Estimates, from a fitted model

Columns: ML-estimated thermal conductivity [W/mK]; ML-estimated average atomic volume [Å³]; ML-estimated shear modulus [GPa]; ML-estimated tensile modulus [GPa]; ML-estimated Debye temperature [K]
Ba2TaP3 = 1.5 29 24.2 61 228
Yb3NbO7 = 1.6 12.7 75 197 417
Mg0.04TeCd0.96 = 3.0 33 13.7 36.8 159
CdAgTe2AsS = 0.37 26 12.6 33.7 156
LaV2 = 7.0 21 17.7 46.2 180
MnGe2Se5 = 1.7 25 15.7 40.0 193
Mg5Al2Bi6 = 2.5 30 17.4 44.3 173
Nd2Cu0.3Ni0.7SnO6 = 2.9 12.4 69 180 423
LaInSe3 = 0.8 26 25.2 64 221
hexagonal ErHSe (No. 187) = 5.0 16.3 64 150 328
RbAgSe = 0.9 28 14.4 36.9 176
ErWBrO4 = 2.4 17.3 28.1 73 254
Sr0.2Ca0.8WO4 = 2.8 13.2 36.6 92 330
cubic AgH (No. 225) = 4.1 11.2 19.1 53 231
F4LiLu0.2Y0.8 = 4.5 11.9 35.5 92 409
Ge0.1Ni2.9Sn = 28 13.1 67 181 355
Ag6Sn4Hg5Se16 = 0.45 27 13.0 34.6 149
Bi4Ir2O11 (P-1) = 3.2 13.6 46.9 121 288
tetragonal Tb0.8Dy0.2S1.95 (No. 129) = 1.6 20 44.1 109 310
Ni0.29Sr0.71CO3 = 2.0 11.8 35.4 88 444
Si2Er2S0.06O6.94 = 4.1 12.7 67 182 493
Pt0.8Pd0.2Se2 = 4.0 20 28.2 71 210
CuYbSe0.9S0.1O (P4/nmm) = 1.7 15.8 35.9 94 251
BaSn2I10 = 0.37 45 5.8 15.0 103